Estimates, from a fitted model

For each compound: ML-estimated volume per atom [Å³]; ML-estimated formation enthalpy per atom [eV/atom]; ML-estimated thermal conductivity [W/(m K)]; ML-estimated Young modulus [gigapascals]; ML-estimated bulk modulus K [GPa]
CsPrTe2 [R-3m]: 41.2, -1.6, 1.2, 39.6, 26.8
Pd(AlF4)F: 12.10, -2.8, 4.3, 95, 44.6
Ca4Pt0.9Pd0.1O6: 12.79, -2.6, 2.4, 142, 123
Ga10SnH22S2Cl4: 15.78, -0.27, 1.7, 19.4, 12.5
LiMg2Rh: 16.04, -0.30, 90, 75, 64
Li0.75Ba0.25Au2: 18.69, -0.47, 29, 65, 85
Cs7Hg2C3Br23: 35.9, -1.1, 0.31, 11.5, 10.1
Sb13Sr10Mn6: 30.9, -0.8, 1.7, 57, 37.3
K2Ni2Si4O11: 13.39, -2.6, 3.7, 95, 64
ZrWSi: 16.62, -0.67, 20, 299, 193
TbPBaO: 23.4, -2.5, 1.8, 97, 69
GeH4CF: 11.25, -0.50, 1.7, 14.6, 9.4
Nb2GaO4: 12.44, -2.4, 5.0, 196, 153
Zr4Sm2O: 22.2, -0.9, 4.7, 105, 91
PtMo3Se7I6: 30.5, -0.33, 1.1, 24.9, 17.0
Ti0.06Sn0.94O2: 11.79, -2.1, 40, 258, 209